Estimated by a model fitted to DFT

## Pm-3m YbIn (110)/R-3c Al2O3 (01-12)
ML-r2SCAN+rVV10 results
remark: this method failed a lab check: work of separation
work of separation: 1.2 J/m²

## Cmcm NiB (111)/I4_1/amd WB (001)
ML-r2SCAN+rVV10 results
work of separation: 3.8 J/m²

## Fm-3m ThP(100) on Pnnm CrB4(001)
ML-r2SCAN+rVV10 results
work of separation: 2.3 J/m²

## R-3m PtCoO2(0001) on Fd-3m ScNi2(111)
ML-r2SCAN+rVV10 results
work of separation: 6.5 J/m²

## R-3c InF3(11-20) on P42/mnm SnO2(110)
ML-r2SCAN+rVV10 results
work of separation: 1.6 J/m²

## Fm-3m Au (110)/Cmcm VB (111)
ML-r2SCAN+rVV10 results
work of separation: 2.8 J/m²

## Fd-3m LaMg2(100) on P63/mmc Ti2InN(0001)
ML-r2SCAN+rVV10 results
work of separation: 2.5 J/m²

## Immm Nb3B4(101) on P63/mmc Os(0001)
ML-r2SCAN+rVV10 results
work of separation: 5.1 J/m²

## Imm2 Cu2GeTe3(010) on P21/c TlAsS2(001)
ML-r2SCAN+rVV10 results
remark: this method failed a lab check: work of separation
work of separation: 0.3 J/m²

## Fm-3m Al (100)/P6_3/mmc Lu (10-10)
ML-r2SCAN+rVV10 results
work of separation: 2.8 J/m²

## F-43m AlAs(100) on P-4m2 InGaAs2(001) [zincblende (100)]
ML-r2SCAN+rVV10 results
work of separation: 1.7 J/m²

## Fm-3m Ni(110) on Cmcm CrB(021)
ML-r2SCAN+rVV10 results
work of separation: 5.8 J/m²